These notes report only estimates from a machine-learned model of what the named methods would give, not calculations or measurements. Some random noise has been added.

In ML-estimated HSE, the pair binding energy (> 0 is attractive) for neutral defects associated with the B–La complex (B_i–La_Al) in zinc-blende AlAs is about 0.83 eV.
Evaluating the segregation energy (minimum dopant energy over interface sites minus its energy within the semiconductor) for the AuCu/Si(100) heterointerface hosting the tungsten interstitial (remark: an idealized interface) with ML-estimated r²SCAN gives -1.52 eV.
With exchange and correlation described by ML-estimated HSE, the binding energy E<sub>b</sub> (energy released on pairing) for neutral pair from neutral constituents for a defect pair of a S interstitial and a W interstitial in zinc blende SiGe (an ordered alloy) is about 0.8 eV.
Here the dopant segregation energy (positive if the dopant prefers the semiconductor interior to every interface site) for an interstitial hydrogen atom placed at the Gd3Si5 (AlB2 type with ordered vacancies)-on-Si(110) interface (remark: an idealized interface) is given by ML-estimated r²SCAN as -1.28 eV.
Note on the Bi_Sb-Se_Sb associate in zinc-blende GaSb: E_bind for neutral defects (> 0 is attractive) with ML-estimated HSE is 0.4 eV.
Checked the ML-estimated HSE binding energy for neutral pair from neutral constituents (positive if bound) for a defect pair of an interstitial palladium atom and an interstitial carbon atom in HfSiO₄ (hafnium orthosilicate) (I4₁/amd) and got 4.3 eV.
What does ML-estimated HSE give for the pair binding energy (positive if bound) for neutral defects of the In_Ge-Ni_Ge complex in zinc-blende SiGe (an ordered alloy)? 0.0 eV.
The ML-estimated HSE result for the binding energy Eb (positive means attraction) for neutral pair from neutral constituents of the P_O–Y_N complex in Si2N2O (disilicon dinitride oxide) (Cmc2_1) is 2.00 eV.
The ML-estimated HSE number for the attachment energy (one extra neutral interstitial joining a neutral cluster, positive if bound) of a single platinum interstitial held at the dopant-decorated vacancy Be3V in diamond cubic elemental silicon is 4.0 eV.
At the ML-estimated r²SCAN level, the work of adhesion (energy per area to part the interface into relaxed surfaces, leaving the impurity where the energy is lower) for an interface holding 6.1e14 atoms/cm² of nitrogen between Pt3Sn(111) and S-ended Ti2SC(0001) (211 MAX structure) (remark: not checked against measurements) is 0.2 J/m2.
With the ML-estimated r²SCAN functional, the film-substrate work of separation (including relaxation, with the impurity remaining on the surface where it is more stable) for Pt(001) on Si2N2O(110) (sinoite structure) with a sheet density of 2.0e14 phosphorus atoms per cm² where the two meet (remark: not checked against measurements) works out to 1.34 J/m2.
